Task: estimate the ML-r2SCAN+rVV10 result for LiPb4O4Cl (#148).
Answer: largest phonon frequency in the Brillouin zone 589 cm-1

Task: estimate the ML-r2SCAN meta-GGA result for YCuAl2 (#123).
Answer: cohesive energy Ec 4.17 eV per atom

Q: What does ML-r2SCAN meta-GGA give for AcGaTeO6 (Pmc21)?
A: The energy separation ΔE to the next valence band is 0.003 eV.

Q: What does ML-r2SCAN meta-GGA give for La5Al5Ge (#187)?
A: The ρλ along the worst axis is 37.0 ×10⁻¹⁶ Ω m².

Q: What does ML-r2SCAN meta-GGA give for KLiCuTaS4 (#40)?
A: The electron polaron binding energy is 109 meV.

Task: estimate the ML-r2SCAN shifted to the HSE06 gap result for TiHf3O8 (#71).
Answer: E_onset (direct absorption, α = 1/μm) 4.53 eV

Task: estimate the ML-r2SCAN+rVV10 and r2SCAN result for Dy3Mg2Cd8Ag3S16 (P21).
Answer: Fröhlich electron-phonon coupling parameter for holes 1.88

Task: estimate the ML-r2SCAN meta-GGA result for Zr2Ca6Al (#164).
Answer: reflectance at 450 nm 52.8 %

Q: What does ML-r2SCAN+U give for Fe2Cu6TeW3O16 (#1) (300 K)?
A: The lattice component of thermal diffusivity is 0.57 mm²/s.

Q: What does ML-r2SCAN+rVV10 with HSE06 band edges give for a film of LaRh(001) on SiSe2(010) (remark: this method failed a lab check)?
A: The ΦBp is 1.97 eV.

Q: What does ML-r2SCAN meta-GGA give for ZrTaNb4 (C2/m)?
A: The lowest unscreened intraband plasma energy over electric-field directions is 5.62 eV.

Task: estimate the ML-HSE06 hybrid DFT result for Au2(TeO3)2(TeO4) (Cmc21).
Answer: index of refraction (n) 2.22

Task: estimate the ML-r2SCAN meta-GGA result for YCoRuGe2 (I-4m2).
Answer: imaginary part of the dielectric constant due to interband transitions at 1 eV 23.6

Q: What does ML-r2SCAN shifted to the HSE06 gap give for BaHg3Hf4O12 (#123)?
A: The absorption coefficient at 589 nm from direct transitions is 0.0 per μm.

Task: estimate the ML-r2SCAN+rVV10 result for InAlTe5 (#36).
Answer: band gap pressure coefficient -74 meV/GPa

Task: estimate the ML-r2SCAN meta-GGA result for Ba4Sr3 (#139).
Answer: imaginary part of the dielectric constant due to interband transitions at 1.25 eV 18.8